- AlCu2Au (Pmmn): ML-r2SCAN meta-GGA imaginary part of the interband dielectric function at 2 eV 8.6
- ScCo2Cu2SnAu2 (Cmc21): ML-r2SCAN meta-GGA CIELAB lightness L* 79.7
- BaSn2RuCO7 (Pca21): ML-r2SCAN+U formation energy with SOC -1.81 eV atom⁻¹
- potassium tantalum thallium oxide K8TaTl7O24 (P4/mmm): ML-r2SCAN meta-GGA −Re(ε)/Im(ε) at a wavelength of 633 nm 0.02